compound & symmetry & case & theory & remark & result \\
\hline
orthorhombic Ge$_{2}$SeS & Pmc2$_{1}$ & N$_{Se}$ center & ML-r2SCAN+rVV10 with HSE06 band edges & further charges may be stable & transition level above valence band (0/-1) 0.21 eV \\
orthorhombic cesium tetrabromothallate(III) & P2$_{1}$2$_{1}$2$_{1}$ & - & ML-r2SCAN+rVV10 & without LO-TO splitting & top optical phonon 207 cm⁻¹ \\
amorphous Si45Bi21Al18Mg16 oxynitride with 18% N & - & - & ML-r2SCAN+rVV10 & a learned potential made the glass & Young's modulus 96 GPa \\
cubic BiAuPt & F-43m & - & ML-GGA-PBEsol & - & bulk modulus 128 GPa \\
crystalline Ta3Mo on amorphous Al2O3 with 2 O/nm² between them & - & - & ML-r²SCAN & a learned potential made the glass; this method failed a lab check & effective work function 4.05 eV \\
Cu (111)/MgO (001) (rock salt structure) & - & - & ML-r2SCAN+rVV10 with HSE06 band edges & - & electron barrier 3.74 eV \\
IrTe$_{2}$ contact to 1L WSe$_{2}$ & - & - & ML-r2SCAN+rVV10 with HSE06 band edges & this method failed a lab check & electron barrier 1.24 eV \\
AlN–In$_{0.25}$Al$_{0.75}$N heterointerface, (0001) orientation, at the in-plane lattice constant of AlN & - & - & ML-HSE06 with spin–orbit coupling & this method failed a lab check & hole barrier from the first layer into the second -0.67 eV \\
monoclinic NbLuBa$_{2}$O$_{6}$ & P2$_{1}$/c & - & ML-r²SCAN & - & hole mass 3.19 m_e \\
non-crystalline Y–In–Si–O (18.3 at.% Y, 15.6 at.% In, 5.1 at.% Si and 61 at.% O) & - & - & ML-r2SCAN+rVV10 & a learned potential made the glass & formation energy -2.93 eV/atom \\
orthorhombic Y$_{10}$Co$_{6}$Si$_{6}$Sn$_{3}$ & Immm & - & ML-r²SCAN & - & plasma frequency 1.69 eV \\
Si (001) covered by Cr, with As segregated at the interface & - & - & ML-r2SCAN with HSE06 band edges & this method failed a lab check & electron barrier 0.48 eV \\
MgAu2HfO4 & Pbcn & - & ML-r²SCAN & - & bulk modulus 133 GPa \\
Rb6H4S & Cmcm & - & ML-r2SCAN+rVV10 & - & mean electron mass 0.85 electron masses \\
monoclinic Ta$_{3}$ScO$_{9}$ & P2$_{1}$/m & Ta/Sc site exchange, charge: 0 & ML-r²SCAN & - & energy to exchange two nearby atoms 1.06 eV \\
orthorhombic Ga$_{3}$Cu$_{2}$Er$_{3}$ & Cmcm & - & ML-r²SCAN & - & energy of formation -0.60 eV per atom \\
monoclinic Sn$_{4}$SiS$_{6}$ & Cc & - & ML-r2SCAN+rVV10 & - & bulk modulus 20.0 GPa \\
orthorhombic ScAlO$_{3}$ (100)/tetragonal SnO$_{2}$ (101) stack & - & - & ML-r2SCAN+rVV10 with HSE06 band edges & - & valence offset (film less substrate) -0.44 eV \\
tetragonal SrLi$_{2}$SiTe$_{4}$ & I-42m & Te$_{Li}$ center & ML-r2SCAN+rVV10 with HSE06 band edges & further charges may be stable & transition level above valence band (+1/0) 0.75 eV \\
non-crystalline Si–Ti–B–O (21.3 at.% Si, 7.2 at.% Ti, 5.8 at.% B and 65.7 at.% O) & - & - & ML-r2SCAN with HSE06's shift & a learned potential made the glass; this method failed a lab check & predicted Tauc gap 4.96 eV \\
non-crystalline Zn–Zr–Sr–O–N (25.4 at.% Zn, 12.7 at.% Zr, 8.9 at.% Sr, 39.2 at.% O and 13.8 at.% N) & - & - & ML-r2SCAN+rVV10 & a learned potential made the glass & Young's modulus 89 GPa \\
In$_{0.1875}$Al$_{0.8125}$Sb–GaAs$_{0.0625}$Sb$_{0.9375}$ heterointerface, (001) orientation, at the in-plane lattice constant of GaSb & - & - & ML-HSE06 with spin–orbit coupling & this method failed a lab check & electron barrier from the first layer into the second -0.53 eV \\
non-crystalline In–Ge–Si–Sn–O (19.4 at.% In, 6.9 at.% Ge, 5.5 at.% Si, 4.8 at.% Sn and 63.4 at.% O) & - & - & ML-r2SCAN with HSE06's shift & a learned potential made the glass; this method failed a lab check & predicted Tauc gap 2.80 eV \\
tetragonal BeZnTe$_{2}$ & I-42d & Zn$_{i}$ center & ML-HSE & further charges may be stable & transition level above valence band (+1/0) 1.47 eV \\
monoclinic ZnSr$_{2}$SiS$_{5}$ (010) & Cc & - & ML-r²SCAN & - & ionization potential 5.55 eV \\
tetragonal BaGeAs$_{2}$ (110) & I-42d & - & ML-r2SCAN+rVV10 & - & ionization potential 3.76 eV \\
Al0.5Ga0.5As0.875Sb0.125/GaAs0.875P0.125 on GaAs(001) & - & - & ML-HSE06 with spin–orbit coupling & this method failed a lab check & electron barrier from the first layer into the second -0.25 eV \\
amorphous In60Ga31Zn9 oxide & - & - & ML-r2SCAN+rVV10 & a learned potential made the glass & Young's modulus 109 GPa \\
TiO$_{2}$ (101) [P4$_{2}$/mnm]/orthorhombic LaGaO$_{3}$ (100) stack & - & - & ML-r2SCAN+rVV10 with HSE06 band edges & - & valence offset (film less substrate) 1.07 eV \\
tetragonal Al$_{3}$PtY (001) & I4mm & - & ML-RPBE & - & adsorption energy of N by RPBE -1.49 eV \\
cubic Al$_{4}$YCa (100) & F-43m & - & ML-r²SCAN & - & work function 3.15 eV \\
Nb2Tl2Te3Au12Se3 & R-3 & - & ML-r²SCAN & - & resistivity at 300 K 94 μΩ cm \\